Surrogate-model predictions

| crystal | functional | remark | work of separation [J/m²] |
|---|---|---|---|
| Pt(111)/BeAl2O4(100) interface | estimated r²SCAN+rVV10 | this method failed a lab check: a work of adhesion's change between two substrates | 1.5 |
| tetragonal NbTe4(100)/orthorhombic Pd3S(110) | estimated r²SCAN+rVV10 | - | 1.7 |
| cubic CoSi(100)/hexagonal Tm(0001) | estimated r²SCAN+rVV10 | - | 4 |
| P63/mmc Ti2AlN(0001) on Im-3m Cs(110) | estimated r²SCAN+rVV10 | - | 0.8 |
| Fm-3m AgBr(111) on R-3m NaErS2(0001) | estimated r²SCAN+rVV10 | - | 1.1 |
| bcc Cs(100)/cubic ThN(111) | estimated r²SCAN+rVV10 | - | 0.9 |
| orthorhombic SrNbO3(010)/trigonal CaZn2As2(10-11) | estimated r²SCAN+rVV10 | this method failed a lab check: work of separation | 1.1 |
| Cmcm ZrSi(111) on I41/amd HfSiO4(110) | estimated r²SCAN+rVV10 | this method failed a lab check: work of separation | 1 |
| cubic HfN(100)/trigonal SiO2(10-10) | estimated r²SCAN+rVV10 | this method failed a lab check: work of separation | 2.8 |
| B2 VTc(110)/stannite Cu2CdSnTe4(001) | estimated r²SCAN+rVV10 | this method failed a lab check: work of separation | 2.2 |
| R-3m HgIn(10-14) on Pnma ZrPtGe(100) | estimated r²SCAN+rVV10 | - | 2.6 |
| PbFCl-type LaSF(101)/α-NdB3O6(10-1) | estimated r²SCAN+rVV10 | - | 0.7 |
| tetragonal Ti5Se4(100)/B20 PdGa(110) | estimated r²SCAN+rVV10 | - | 1.4 |
| orthorhombic Cr3C2(001)/tetragonal Sr3Ti2O7(001) | estimated r²SCAN+rVV10 | this method failed a lab check: work of separation | 1.3 |
| Im-3m Nb(110) on R-3m Sr2NBr(0001) | estimated r²SCAN+rVV10 | this method failed a lab check: work of separation | 0.7 |
| orthorhombic CsPbBr3(010)/tetragonal Ba2ZnN2(001) | estimated r²SCAN+rVV10 | - | 1 |